Machine-learning estimates, not calculations

surrogate r2SCAN+rVV10 predicts that a Ta<sub>2</sub>N(10-10)/Nb<sub>3</sub>Sn(110) junction has a work per unit area to separate the interface into two free surfaces of 5.09 J m-2.